Rough figures, taken from calculations and perturbed at random

approximate HSE06 predicts that a complex of C at an As site and a Si_As substitution in zinc-blende GaAs has a binding energy of the -2 complex of -0.03 eV. approximate HSE06 gives substitutional N on the O sublattice next to a vacancy on the O site in wurtzite ZnO (P63mc) a transition level above valence band (+1/-1) of 2.39 eV. approximate HSE06 gives a complex of platinum replacing a silicon atom and a sodium atom at an interstitial site in diamond cubic Si (Fd-3m) a binding energy (positive if they attract) (Fermi level at mid-gap) of 0.21 eV. approximate HSE06 gives scandium at a hafnium site paired with yttrium substituting for zirconium in HfZrO4 (Pc) (an ordered alloy) a fixed-charge binding energy for Sc_Hf(-1) + Y_Zr(-1) → Sc_Hf–Y_Zr(-2) of -0.41 eV. approximate HSE06 gives Pd_i in the 0 charge state in diamond a migration barrier (in all three dimensions) of 3.69 eV. approximate r2SCAN predicts that the -1 state of F_i in Al2O3 (corundum) has a kinetic barrier to long-range diffusion (in all three dimensions) of 1.88 eV. approximate HSE06 gives Si on Sc's site next to Si on Sc's site in bixbyite Sc2O3 (remark: some electrons of Si_Sc–Si_Sc(-4) may be the host's own) a ε(-2/-4) − E_V of 4.76 eV. approximate HSE06 gives tantalum substituting for hafnium beside lanthanum substituting for hafnium in monoclinic HfO2 (P21/c) a complex binding energy with E_F at the conduction band's bottom of 0.03 eV. approximate HSE06 gives substitutional B on the Si sublattice next to N substituting for O in α-quartz SiO2 a binding energy of the complex formed via B_Si(0) + N_O(0) → B_Si–N_O(0) of 1.45 eV. approximate HSE06 gives B on N's site next to C on N's site in hexagonal BN an energy of the 0/-1 transition above the valence band top of 2.84 eV. approximate HSE06 predicts that a complex of the O vacancy and a vacant O site in hexagonal La2O3 (P-3m1) has a binding energy with pair and constituents neutral of -0.45 eV. approximate HSE06 predicts that the H interstitial adjacent to O at a site normally held by N in β-Si3N4 (P63/m) has a binding energy of the +2 complex of -1.19 eV.